Compound; Method; Remark; Unrelaxed work of separation [J/m²]
Al₃Si/a-ZrO₂ gate stack; ML-DFT-r2SCAN; a learned potential made the glass; 2.27
largely disordered PbLa/a-HfO₂ gate stack, interfacial oxygen 7 nm⁻²; ML-DFT-r2SCAN; a learned potential made the glass; 3.45
Ni3Au on amorphous HfO2 with 4.5 O/nm² between them; ML-DFT-r2SCAN; a learned potential made the glass; 2.39
largely disordered Cr3Ca on amorphous HfO2; ML-DFT-r2SCAN; a learned potential made the glass; 3.82
Mg₃W/a-HfO₂ gate stack, interfacial oxygen 4.5 nm⁻²; ML-DFT-r2SCAN; a learned potential made the glass; 3.10
crystalline Mo₃VC₄/a-ZrO₂ gate stack; ML-DFT-r2SCAN; a learned potential made the glass; 1.38
LaTa/a-ZrO₂ gate stack; ML-DFT-r2SCAN; a learned potential made the glass; 3.37
Ir₃Cu/a-SiO₂ gate stack; ML-DFT-r2SCAN; a learned potential made the glass; 0.64
Hf₃Sr/a-Al₂O₃ gate stack; ML-DFT-r2SCAN; a learned potential made the glass; 2.51
crystalline Zr₃SnC₄/a-HfO₂ gate stack; ML-DFT-r2SCAN; a learned potential made the glass; 1.78
largely disordered Pt₃Y/a-HfO₂ gate stack, interfacial oxygen 7 nm⁻²; ML-DFT-r2SCAN; a learned potential made the glass; 3.61
crystalline Hf₃Rh/a-ZrO₂ gate stack; ML-DFT-r2SCAN; a learned potential made the glass; 4.55
Rh₃Ta/a-ZrO₂ gate stack; ML-DFT-r2SCAN; a learned potential made the glass; 2.26
crystalline Ta₃TiN₄/a-ZrO₂ gate stack; ML-DFT-r2SCAN; a learned potential made the glass; 1.92
largely disordered Ta₃Sr/a-Al₂O₃ gate stack; ML-DFT-r2SCAN; a learned potential made the glass; 3.63
MoHf/a-HfO₂ gate stack, interfacial oxygen 4.5 nm⁻²; ML-DFT-r2SCAN; a learned potential made the glass; 3.71
Mo₃Re/a-HfSiO₄ gate stack; ML-DFT-r2SCAN; a learned potential made the glass; 1.80
MoV on amorphous SiO2; ML-DFT-r2SCAN; a learned potential made the glass; 2.03
crystalline Ru₃Al/a-Al₂O₃ gate stack; ML-DFT-r2SCAN; a learned potential made the glass; 1.62
SbTc/a-SiO₂ gate stack; ML-DFT-r2SCAN; a learned potential made the glass; 0.04
Lu₃Mo/a-ZrO₂ gate stack; ML-DFT-r2SCAN; a learned potential made the glass; 4.43
Bi₃W/a-HfSiO₄ gate stack; ML-DFT-r2SCAN; a learned potential made the glass; 0.14
RuTa/a-Al₂O₃ gate stack, interfacial oxygen 2 nm⁻²; ML-DFT-r2SCAN; a learned potential made the glass; 2.66
crystalline Ta3AlHf4 on amorphous HfO2 with 4.5 O/nm² between them; ML-DFT-r2SCAN; a learned potential made the glass; 3.32
Hf₃Sr/a-SiO₂ gate stack; ML-DFT-r2SCAN; a learned potential made the glass; 2.60
crystalline HfTa/a-Al₂O₃ gate stack; ML-DFT-r2SCAN; a learned potential made the glass; 3.80
Hf₃Ni/a-Al₂O₃ gate stack, interfacial oxygen 2 nm⁻²; ML-DFT-r2SCAN; a learned potential made the glass; 3.43
crystalline ScN on amorphous HfO2; ML-DFT-r2SCAN; a learned potential made the glass; 2.12
largely disordered Tl₃Hf/a-HfO₂ gate stack; ML-DFT-r2SCAN; a learned potential made the glass; 1.60
HfOs on amorphous HfO2; ML-DFT-r2SCAN; a learned potential made the glass; 3.76
crystalline Mo₃TiN₄/a-Al₂O₃ gate stack; ML-DFT-r2SCAN; a learned potential made the glass; 1.44
largely disordered MgNi/a-ZrO₂ gate stack, interfacial oxygen 4.5 nm⁻²; ML-DFT-r2SCAN; a learned potential made the glass; 4.03